Surrogate-model predictions

At the estimated r²SCAN+rVV10 level, a tetragonal SnF$_4$ (001)/trigonal La$_2$O$_2$S (01$\bar{1}$1) junction shows an ideal work of separation (W$_{sep}$) of 0.52 J m-2.
At the estimated r²SCAN+rVV10 level, a hexagonal Sm (0001)/TiO$_2$ (101) (I4$_1$/amd) junction (remark: this method failed a lab check: work of separation) shows an ideal work of separation (W$_{sep}$) of 2.48 J m-2.
At the estimated r²SCAN+rVV10 level, a tetragonal TaMoN (001)/tetragonal V$_8$N (100) junction shows an ideal work of separation (W$_{sep}$) of 3.53 J m-2.
At the estimated r²SCAN+rVV10 level, a NiAs-type RhTe (10$\bar{1}$0)/α-Pt$_2$Si (101) junction shows an ideal work of separation (W$_{sep}$) of 1.27 J m-2.
According to estimated r²SCAN+rVV10, an orthorhombic Ag$_3$Sn (001)/orthorhombic GeSe (100) junction (remark: this method failed a lab check: work of separation) has an ideal work of separation (W$_{sep}$) of 0.6 J m-2.
According to estimated r²SCAN+rVV10, a tetragonal Na$_2$HgO$_2$ (001)/orthorhombic MgSiN$_2$ (100) junction has an ideal work of separation (W$_{sep}$) of 1.05 J m-2.
According to estimated r²SCAN+rVV10, a tetragonal W$_5$Si$_3$ (110)/γ′-Cu$_3$Al (100) junction has an ideal work of separation (W$_{sep}$) of 3.67 J m-2.
According to estimated r²SCAN+rVV10, Fm-3m Ir2P(110) on Fm-3m RbF(100) (remark: this method failed a lab check: work of separation) has an ideal work of separation (W$_{sep}$) of 0.39 J m-2.